Rough figures, taken from calculations and perturbed at random.

The short answer is that the approximate r²SCAN E_seg (relative to bulk GaAs) for P incorporated on the As sublattice at the In0.25Ga0.75As-on-GaAs(001) interface (1.56×10¹⁴/cm²) is about 0.03 eV.
Entry for Li (interstitial) at the boundary between the GaAs layer and the underlying Ge(001) (1.55×10¹⁴/cm²): approximate r²SCAN segregation energy from bulk Ge = -0.11 eV.
For interfacial In occupying Al or Ga lattice sites in the AlN/GaN(0001) heterostructure (0.71×10¹⁴/cm²), we find the approximate r²SCAN E_seg (relative to bulk GaN) to be -0.2 eV.
Within the approximate r²SCAN approximation, the E_seg (relative to bulk Si0.25Ge0.75) for P substituting for Ge or Si at the interface of Ge grown on Si0.25Ge0.75(001) (1.59×10¹⁴/cm²) (remark: the alloy is an ordered stand-in) takes the value 0.0 eV.
The predicted E_seg (relative to bulk Si0.75Ge0.25) for Li (interstitial) at the boundary between the Si0.75Ge0.25 layer and the underlying Si(110) (0.6×10¹⁴/cm²) (remark: the alloy is an ordered stand-in), using approximate r²SCAN, is 0.09 eV.
With exchange and correlation described by approximate HSE, the E_seg (relative to bulk Al0.25Ga0.75N) for As incorporated on the N sublattice at the Al0.25Ga0.75N-on-GaN(0001) interface (2.85×10¹⁴/cm²) is -0.39 eV.
Evaluating the segregation energy from bulk Si for a substitutional Ga impurity (Ge or Si site) at the Si0.5Ge0.5-on-Si(001) interface (0.84×10¹⁴/cm²) (remark: the alloy is an ordered stand-in) with approximate r²SCAN gives -0.1 eV.
Method: approximate r²SCAN; property: E_seg (relative to bulk GaSb); structure: Ge incorporated on the Ga sublattice at the InAs-on-GaSb(001) interface (1.33×10¹⁴/cm²); value: 0.0 eV.
For P substituting for Ge or Si at the interface of Ge grown on Si0.25Ge0.75(001) (1.59×10¹⁴/cm²) (remark: the alloy is an ordered stand-in), the approximate r²SCAN segregation energy from bulk Ge is about -0.05 eV.
In this work, the segregation energy from bulk Ge for O (interstitial) at the boundary between the Si0.5Ge0.5 layer and the underlying Ge(001) (1.55×10¹⁴/cm²) (remark: the alloy is an ordered stand-in) at the approximate r²SCAN level is about -1.84 eV.
The approximate r²SCAN prediction for the E_seg (relative to bulk Si0.5Ge0.5) of In in place of Ge or Si at the interface of Si0.5Ge0.5 on Si(110) (1.19×10¹⁴ per cm²) (remark: the alloy is an ordered stand-in) is 0.05 eV.
The short answer is that the approximate r²SCAN E_seg (relative to bulk GaAs) for Te incorporated on the As sublattice at the Al0.25Ga0.75As-on-GaAs(001) interface (1.56×10¹⁴/cm²) is about 0.0 eV.
For the E_seg (relative to bulk In0.5Al0.5As) of interfacial Mn occupying Al or In lattice sites in the In0.5Al0.5As/InP(001) heterostructure (1.43×10¹⁴/cm²), approximate r²SCAN yields about -0.06 eV.
